HfFeN (I4/mmm) was studied in ML-r2SCAN+rVV10, where its modulus of rigidity equals 125 GPa. Within ML-GGA-PBEsol, the (210) facet of Ba3Ti3Ga2As12 (barium titanium gallium arsenide) (P4/nmm, #129) is found to have a vacuum work function of 3.91 eV. Ca5O4S (R-3m, #166) was studied in ML-HSE06, where its ε_inf equals 3.64. Within ML-revTPSS, V6WFe intermetallic (Amm2, #38) is found to have an estimated band gap of 0.00 eV. Within ML-r2SCAN+rVV10, Cs2ZrCl6 (110)/Mg3Nb6O11 (0001) (remark: this method failed a lab check) is found to have a W_sep of 0.68 J/m2. monolayer PbI2 on a VTe2 electrode was studied in ML-r2SCAN+rVV10 with HSE06 band edges (remark: this method failed a lab check), where its Schottky barrier Φ_n equals 0.61 eV. Within ML-r2SCAN+rVV10, amorphous Ta76Mg24 oxide (remark: a learned potential made the glass) is found to have an E of 99 GPa. Within ML-DD-r2SCANH with spin-orbit coupling, CdYAsSe (R3m, #160) is found to have an estimated band gap of 1.70 eV.